Predictions of a model fitted to DFT (not first-principles results):

[ML-DFT-r2SCAN] Zr2Lu2Li2Na2O9 [No. 14]: me* = 1.17 m0